{"formula": "melt-quenched amorphous GeAsSe (atomic ratio Ge:As:Se = 16:7:77)", "xc": "ML-r²SCAN+rVV10", "remark": "a learned potential made the glass", "Young's modulus [GPa]": 12.9}
{"formula": "melt-quenched amorphous Ta23.3La7.4O69.3", "xc": "ML-r²SCAN+rVV10", "remark": "a learned potential made the glass", "Young's modulus [GPa]": 86}
{"formula": "melt-quenched amorphous HfLaNH (atomic ratio Hf:La:N:H = 40:17:12:31, density 1.911 g/cm³)", "xc": "ML-r²SCAN+rVV10", "remark": "a learned potential made the glass", "Young's modulus [GPa]": 79}
{"formula": "melt-quenched amorphous AgGeTeSe (atomic ratio Ag:Ge:Te:Se = 11:12:44:33)", "xc": "ML-r²SCAN+rVV10", "remark": "a learned potential made the glass", "Young's modulus [GPa]": 23.4}
{"formula": "amorphous Si51Y39Mg10 oxynitride with 42% N", "xc": "ML-r²SCAN+rVV10", "remark": "a learned potential made the glass", "Young's modulus [GPa]": 127}
{"formula": "amorphous Ga58B42", "xc": "ML-r2SCAN meta-GGA", "remark": "a learned potential made the glass; the modulus is about 15% above a fully relaxed glass's", "Young's modulus [GPa]": 106}
{"formula": "amorphous In66Sn19Ge15 oxide", "xc": "ML-r²SCAN+rVV10", "remark": "a learned potential made the glass", "Young's modulus [GPa]": 107}
{"formula": "amorphous Ti76Al17Ta7 oxide", "xc": "ML-r²SCAN+rVV10", "remark": "a learned potential made the glass", "Young's modulus [GPa]": 127}
{"formula": "melt-quenched amorphous Al22.8La17.2O60", "xc": "ML-r²SCAN+rVV10", "remark": "a learned potential made the glass", "Young's modulus [GPa]": 97}
{"formula": "a-FeNiB (atomic ratio Fe:Ni:B = 46:21:33)", "xc": "ML-r2SCAN meta-GGA", "remark": "a learned potential made the glass; the modulus is about 15% above a fully relaxed glass's", "Young's modulus [GPa]": 192}
{"formula": "a-NiNbSi (atomic ratio Ni:Nb:Si = 48:21:31)", "xc": "ML-r2SCAN meta-GGA", "remark": "a learned potential made the glass; the modulus is about 15% above a fully relaxed glass's", "Young's modulus [GPa]": 165}
{"formula": "melt-quenched amorphous Si–La–Ca–O–N (25 at.% Si, 8.8 at.% La, 7.9 at.% Ca, 32.6 at.% O and 25.6 at.% N)", "xc": "ML-r²SCAN+rVV10", "remark": "a learned potential made the glass", "Young's modulus [GPa]": 106}
{"formula": "melt-quenched amorphous Ta16.8Ti9.8Zr4O69.5", "xc": "ML-r²SCAN+rVV10", "remark": "a learned potential made the glass", "Young's modulus [GPa]": 103}
{"formula": "melt-quenched amorphous Hf19.8Al12.4Zr3.2O64.6", "xc": "ML-r²SCAN+rVV10", "remark": "a learned potential made the glass", "Young's modulus [GPa]": 153}
{"formula": "melt-quenched amorphous Al34Sc6O60", "xc": "ML-r²SCAN+rVV10", "remark": "a learned potential made the glass", "Young's modulus [GPa]": 153}
{"formula": "a-FeNiBP (atomic ratio Fe:Ni:B:P = 67:13:12:8)", "xc": "ML-r2SCAN meta-GGA", "remark": "a learned potential made the glass; the modulus is about 15% above a fully relaxed glass's", "Young's modulus [GPa]": 152}
{"formula": "melt-quenched amorphous Zr16.8Hf12La5.5O65.8", "xc": "ML-r²SCAN+rVV10", "remark": "a learned potential made the glass", "Young's modulus [GPa]": 129}
{"formula": "melt-quenched amorphous Zr15.2La9.4W7.8O67.7", "xc": "ML-r²SCAN+rVV10", "remark": "a learned potential made the glass", "Young's modulus [GPa]": 87}
{"formula": "amorphous Ni77Nb23 oxynitride with 68% N", "xc": "ML-r²SCAN+rVV10", "remark": "a learned potential made the glass", "Young's modulus [GPa]": 117}
{"formula": "amorphous B36Hg25C21N18 at 1.851 g/cm³", "xc": "ML-r²SCAN+rVV10", "remark": "a learned potential made the glass", "Young's modulus [GPa]": 77}
{"formula": "a-TaCoSi (atomic ratio Ta:Co:Si = 87:7:6)", "xc": "ML-r2SCAN meta-GGA", "remark": "a learned potential made the glass; the modulus is about 15% above a fully relaxed glass's", "Young's modulus [GPa]": 151}
{"formula": "amorphous La79Ga16Hf5 oxide", "xc": "ML-r²SCAN+rVV10", "remark": "a learned potential made the glass", "Young's modulus [GPa]": 82}
{"formula": "amorphous Si73Ge21Al6 oxide", "xc": "ML-r²SCAN+rVV10", "remark": "a learned potential made the glass", "Young's modulus [GPa]": 63}
{"formula": "melt-quenched amorphous Si18.4B9.6Zn6.6P2.2O63.2", "xc": "ML-r²SCAN+rVV10", "remark": "a learned potential made the glass", "Young's modulus [GPa]": 49.8}